compound, space group, theory, RPBE adsorption energy of Cl [eV]
trigonal Fe2Co15Ru2(01-12) surface, "P3m1, #156", ML-RPBE, -1.2